Approximate values from a learned model for known or invented materials (not calculations)

Sn4GaCd11S16 (Cm, no. 8) by ML-HSEsol => predicted bandgap 0.54 eV
YIn5Se2S6 (P21/m) by ML-HSE06 => predicted bandgap 1.40 eV
ordered Zn0.5Hg0.5Se (I-42d, no. 122) by ML-G0W0 with spin-orbit coupling => predicted bandgap 0.88 eV
C13H20BrNO2 (P-1, no. 2) by ML-GW (G0W0 from r2SCAN) => predicted bandgap 6.22 eV